According to ML-DFT-r2SCAN, glassy Si-B-Al-Nb (15 at.% B, 7 at.% Al and 6 at.% Nb, balance Si) (remark: a learned potential made the glass; the modulus is about 15% above a fully relaxed glass's) has a Young's modulus of elasticity of 108 GPa. According to ML-r2SCAN+rVV10, glassy O-C (41 at.% C, balance O, mass density 1.858 g cm⁻³) (remark: a learned potential made the glass) has a Young's modulus of elasticity of 40 GPa. At the ML-r2SCAN+rVV10 level, glassy SiBON (23.7 at.% Si, 12.7 at.% B, 57.9 at.% O and 5.7 at.% N) (remark: a learned potential made the glass) shows a Young's modulus of elasticity of 57 GPa. At the ML-r2SCAN+rVV10 level, glassy germanium zinc tungsten gallium oxide (Zn/(Ge+Zn+W+Ga) = 0.35, W/(Ge+Zn+W+Ga) = 0.15, Ga/(Ge+Zn+W+Ga) = 0.12) (remark: a learned potential made the glass) shows a Young's modulus of elasticity of 65 GPa. According to ML-r2SCAN+rVV10, amorphous La81Zr13Hf6 oxide (remark: a learned potential made the glass) has a Young's modulus of elasticity of 86 GPa. At the ML-r2SCAN+rVV10 level, amorphous Te45Si43Pb12 oxide (remark: a learned potential made the glass) shows a Young's modulus of elasticity of 48 GPa. At the ML-r2SCAN+rVV10 level, amorphous Si26Sb8Te34Se32 (remark: a learned potential made the glass) shows a Young's modulus of elasticity of 15 GPa. According to ML-r2SCAN+rVV10, glassy tin zinc germanium oxide (Zn/(Sn+Zn+Ge) = 0.33, Ge/(Sn+Zn+Ge) = 0.2) (remark: a learned potential made the glass) has a Young's modulus of elasticity of 107 GPa. According to ML-DFT-r2SCAN, amorphous B35Ir30Mo35 (remark: a learned potential made the glass; the modulus is about 15% above a fully relaxed glass's) has a Young's modulus of elasticity of 225 GPa. At the ML-DFT-r2SCAN level, melt-quenched amorphous Zn-Si-Y (23 at.% Si and 8 at.% Y, balance Zn) (remark: a learned potential made the glass; the modulus is about 15% above a fully relaxed glass's) shows a Young's modulus of elasticity of 83 GPa. At the ML-r2SCAN+rVV10 level, glassy Te-Si (3 at.% Si, balance Te) (remark: a learned potential made the glass) shows a Young's modulus of elasticity of 19 GPa. At the ML-r2SCAN+rVV10 level, glassy Si-Sb (14 at.% Sb, balance Si) (remark: a learned potential made the glass) shows a Young's modulus of elasticity of 85 GPa. At the ML-r2SCAN+rVV10 level, glassy Se-Te-Sr (19 at.% Te and 15 at.% Sr, balance Se) (remark: a learned potential made the glass) shows a Young's modulus of elasticity of 19 GPa. At the ML-DFT-r2SCAN level, melt-quenched amorphous Co-B-Ta (34 at.% B and 20 at.% Ta, balance Co) (remark: a learned potential made the glass; the modulus is about 15% above a fully relaxed glass's) shows a Young's modulus of elasticity of 233 GPa. According to ML-r2SCAN+rVV10, amorphous In68Si32 oxynitride with 43% N (remark: a learned potential made the glass) has a Young's modulus of elasticity of 116 GPa. At the ML-r2SCAN+rVV10 level, glassy ZrTiCaON (22.7 at.% Zr, 12.7 at.% Ti, 4.4 at.% Ca, 30.1 at.% O and 30.1 at.% N) (remark: a learned potential made the glass) shows a Young's modulus of elasticity of 141 GPa. At the ML-r2SCAN+rVV10 level, amorphous B59Si41 oxynitride with 29% N (remark: a learned potential made the glass) shows a Young's modulus of elasticity of 67 GPa. At the ML-DFT-r2SCAN level, melt-quenched amorphous Ru-P-Ta (32 at.% P and 9 at.% Ta, balance Ru) (remark: a learned potential made the glass; the modulus is about 15% above a fully relaxed glass's) shows a Young's modulus of elasticity of 171 GPa. At the ML-r2SCAN+rVV10 level, glassy AlHfON (33.5 at.% Al, 7.4 at.% Hf, 47.3 at.% O and 11.8 at.% N) (remark: a learned potential made the glass) shows a Young's modulus of elasticity of 170 GPa. According to ML-r2SCAN+rVV10, glassy Al-C-N (7 at.% C and 6 at.% N, balance Al, mass density 2.655 g cm⁻³) (remark: a learned potential made the glass) has a Young's modulus of elasticity of 139 GPa. According to ML-r2SCAN+rVV10, glassy Ge-Sb-P (23 at.% Sb and 11 at.% P, balance Ge) (remark: a learned potential made the glass) has a Young's modulus of elasticity of 59 GPa. At the ML-r2SCAN+rVV10 level, amorphous Sr85B11Ta4 oxynitride with 50% N (remark: a learned potential made the glass) shows a Young's modulus of elasticity of 44 GPa. At the ML-r2SCAN+rVV10 level, amorphous In47Sn45Si8 oxide (remark: a learned potential made the glass) shows a Young's modulus of elasticity of 113 GPa. At the ML-r2SCAN+rVV10 level, glassy yttrium aluminum zinc oxide (Al/(Y+Al+Zn) = 0.47, Zn/(Y+Al+Zn) = 0.06) (remark: a learned potential made the glass) shows a Young's modulus of elasticity of 119 GPa. According to ML-r2SCAN+rVV10, glassy Sr-P-Te (34 at.% P and 19 at.% Te, balance Sr) (remark: a learned potential made the glass) has a Young's modulus of elasticity of 36 GPa. According to ML-r2SCAN+rVV10, glassy Se-Hf-Te-In (25 at.% Hf, 25 at.% Te and 19 at.% In, balance Se) (remark: a learned potential made the glass) has a Young's modulus of elasticity of 37 GPa. At the ML-r2SCAN+rVV10 level, glassy hafnium barium titanium oxide (Ba/(Hf+Ba+Ti) = 0.43, Ti/(Hf+Ba+Ti) = 0.1) (remark: a learned potential made the glass) shows a Young's modulus of elasticity of 70 GPa. At the ML-r2SCAN+rVV10 level, glassy tellurium tantalum zinc oxide (Ta/(Te+Ta+Zn) = 0.14, Zn/(Te+Ta+Zn) = 0.11) (remark: a learned potential made the glass) shows a Young's modulus of elasticity of 52 GPa. According to ML-r2SCAN+rVV10, glassy titanium zirconium germanium silicon oxide (Ti$_{0.36}$Zr$_{0.28}$Ge$_{0.22}$Si$_{0.14}$O$_{2}$) (remark: a learned potential made the glass) has a Young's modulus of elasticity of 98 GPa. According to ML-r2SCAN+rVV10, glassy SiBSrON (27.4 at.% Si, 6.3 at.% B, 5.5 at.% Sr, 43.2 at.% O and 17.6 at.% N) (remark: a learned potential made the glass) has a Young's modulus of elasticity of 85 GPa. At the ML-r2SCAN+rVV10 level, glassy zinc gallium indium tin oxide (Ga/(Zn+Ga+In+Sn) = 0.26, In/(Zn+Ga+In+Sn) = 0.09, Sn/(Zn+Ga+In+Sn) = 0.08) (remark: a learned potential made the glass) shows a Young's modulus of elasticity of 102 GPa. According to ML-r2SCAN+rVV10, glassy S-Te-Ga (28 at.% Te and 10 at.% Ga, balance S) (remark: a learned potential made the glass) has a Young's modulus of elasticity of 19 GPa.